Estimated by a model fitted to DFT

cubic O$_3$Sc$_2$, Hf$_\text{Sc}$–Fe$_\text{i}$ pair by ML-predicted HSE -> association energy (positive means attraction) for Hf$_\text{Sc}^{+1}$ + Fe$_\text{i}^{0}$ ⇌ (Hf$_\text{Sc}$-Fe$_\text{i}$)$^{+1}$ 0.22 eV